Estimated by a model fitted to DFT

Calculations on Im-3m Ta(110) on Fm-3m Co2FeAl(111) with ML-r²SCAN+rVV10 yield a work per unit area to separate the interface into two free surfaces of 4.71 J m-2.